Estimated by a model fitted to DFT

At the ML-estimated HSE06 level, nitrogen on the oxygen site beside a F_O substitution in wurtzite BeO (remark: shallow levels aren't counted) shows a E(0/-2) − E_VBM of 8.44 eV.
According to ML-HSE06, the In_Y-Cu_i pair in bixbyite Y2O3 (remark: shallow levels aren't counted) has a transition level above valence band (+2/+1) of 2.18 eV.
At the ML-estimated HSE06 level, substitutional Y on the Hf sublattice next to a Cr interstitial in HfZrO4 (Pc) (an ordered alloy) (remark: shallow levels aren't counted) shows a transition level above valence band (+3/+2) of 1.38 eV.
According to ML-predicted HSE06, the Be_i-F_i complex in zinc-blende SiGe (F-43m) (an ordered alloy) (remark: shallow levels aren't counted) has a location of ε(+1/-1) above the valence band edge of 0.78 eV.